According to ML-r2SCAN meta-GGA, CaMg₁₄GaCu₂ [P6/mmm] has a sunlight absorbed by an opaque piece of 18.6 %.